# Learned estimates of DFT results for possibly hypothetical materials

an ML model of a dielectric-dependent hybrid + SOC run on LaGaO₃–YGaO₃ heterointerface, coherently strained to (001)-oriented BaSn₀.₂₅Ti₀.₇₅O₃ (remark: this method failed a lab check) finished: hole barrier from the first layer into the second = 0.07 eV
ML-HSE06 + SOC run on In₀.₆₂₅Al₀.₃₇₅As–Al₀.₀₆₂₅Ga₀.₉₃₇₅Sb heterointerface, coherently strained to (001)-oriented InP (remark: this method failed a lab check) finished: electron barrier from the first layer into the second = 0.53 eV
ML-HSE run on KInP₂O₇ (potassium indium diphosphate) (#9) finished: predicted band gap = 6.01 eV
ML-r2SCAN+rVV10 run on Ag₃Tb₂KTe₅ (#63) finished: formation energy = -1.03 eV per atom
ML-r2SCAN+U run on AuFeCaO₄ (#14) finished: predicted band gap = 1.50 eV
ML-HSE06 on a learned potential's paths run on Nd2B8O15 (P2/c), O migration by the vacancy mechanism, charge: -2, path: the easiest finished: migration barrier = 1.22 eV
ML-r²SCAN run on Sn₅Co₇Fe₁₄Ta₁₉Zr₂Sr₈Sb₁₆S₈ (#44), (110) facet finished: ionization potential = 3.79 eV
ML-r²SCAN run on Au₁₀In₅MgCa₃Sr (#12) finished: predicted band gap = 0.00 eV
ML-r2SCAN with HSE06 band edges run on CaSr₂O₃ (#164), copper-for-calcium substitution (remark: further charges may be stable) finished: transition level above valence band (0/-1) = 2.85 eV
ML-r2SCAN+rVV10 run on TlCrSiP2Se3S6 (P-1) finished: formation energy = -0.54 eV per atom
ML-r²SCAN run on BaSr₂Si₂Pb₂O₉ (#15), (101̄) facet finished: ionization potential = 5.00 eV
ML-RPBE run on Sc5PdAl4 (P4/mmm), (101) surface finished: adsorption energy of H by RPBE = -0.79 eV
ML-G0W0 with spin-orbit coupling run on AlScMgSe₄ (#62) finished: predicted band gap = 2.98 eV
ML-r2SCAN+rVV10 run on film of trigonal Ag₂BaS₂(0001) on β-Ba₂TiO₄(101̄) (remark: this method failed a lab check) finished: work of separation = 0.79 J/m²
ML-HSE run on TmKTe₂ (#166) (remark: 4f levels left out) finished: predicted band gap = 1.97 eV
ML-r²SCAN run on Nb10Ni4B2P5 (I4/mcm) finished: bulk modulus = 224 GPa
ML-r²SCAN run on In₅Re₄W (#123), neutral vacant rhenium site, Re-rich finished: formation energy = 0.22 eV
ML-r2SCAN+rVV10 run on CaAgRb₂Cl₅ (#36) finished: mean electron effective mass = 0.51 electron masses
ML-HSE run on NaCaAlSeO6 (R3) finished: predicted band gap = 3.56 eV
ML-r2SCAN+rVV10 run on film of fcc Ni(111) on orthorhombic TiGe₂(111) (remark: this method failed a lab check) finished: work of separation = 3.24 J/m²
ML-r²SCAN run on W₂YNaO₈ (#13), (010) facet, from the bulk band edges finished: ionization potential = 7.59 eV
ML-HSE run on LiVO(FeO4) (Pnma) finished: electronic permittivity = 5.14
ML-r²SCAN run on PdDyAs (#62) finished: shear modulus = 56 GPa
ML-r2SCAN+rVV10 run on Re(0001) bonded to HfO₂(001) (tetragonal zirconia type) (remark: this method failed a lab check) finished: work of separation = 1.56 J/m²
ML-r2SCAN+U run on Ba2MnF7 (C2/m), (10-1) surface, from the bulk band edges finished: ionization potential = 6.76 eV
ML-DD-RSH-CAM with spin-orbit coupling run on BeHgS₂ (#122) finished: predicted band gap = 2.88 eV
ML-r2SCAN+rVV10 with HSE06 band edges run on PdGeO₄ (#12), nitrogen-for-oxygen substitution (remark: further charges may be stable) finished: transition level above valence band (+1/0) = 0.41 eV
ML-r²SCAN run on amorphous B₂O₃-SiO₂-K₂O (molar ratio 28.9:51.9:19.3) (remark: a learned potential made the glass) finished: static dielectric constant = 5.15
ML-r²SCAN run on InPd₅BaP₂ (#123) finished: shear modulus = 35.4 GPa
ML-r2SCAN+rVV10 with HSE06 band edges run on Pd(001) bonded to X2 oxyorthosilicate-structured Y₂SiO₅(001) finished: electron barrier = 3.92 eV
ML-r2SCAN+rVV10 with HSE06 band edges run on cubic ZrN(100)/rock-salt LiH(100) interface (remark: this method failed a lab check) finished: electron barrier = 0.60 eV
ML-r2SCAN+rVV10 run on Ni(111) bonded to cubic perovskite-structured SrVO₃(110) (remark: this method failed a lab check) finished: work of separation = 1.45 J/m²